| Crystal | Symmetry | Functional | Result |
|---|---|---|---|
| HoFe3B2 | P6/mmm | ML-r²SCAN | plasma frequency 3.10 eV |
| Zr3Zn2BIr2Au4 | C2/m | ML-r²SCAN | plasma frequency 3.24 eV |
| BaRh2 | Fd-3m | ML-r²SCAN | plasma frequency 3.98 eV |
| Ta7Al12Os7O12 | P4/mnc | ML-r2SCAN+rVV10 | plasma frequency 2.36 eV |
| NFe4Ru6 | Fmm2 | ML-r²SCAN | plasma frequency 2.61 eV |
| BaZnSn6 | P-6m2 | ML-r²SCAN | plasma frequency 5.66 eV |
| WC2 | P63/mmc | ML-r²SCAN | plasma frequency 3.75 eV |
| BaNi2Ga3 | Cmcm | ML-r²SCAN | plasma frequency 2.97 eV |
| TeMg2Mn2In2 | R-3m | ML-r²SCAN | plasma frequency 3.06 eV |
| Co3PdN | Pm-3m | ML-r2SCAN, from the Fermi surface | mean plasma frequency 3.60 eV |
| Y2Rh3CuSi4 | P-4m2 | ML-r²SCAN | plasma frequency 4.58 eV |
| CuZr6N4 | Cmcm | ML-r²SCAN | plasma frequency 2.99 eV |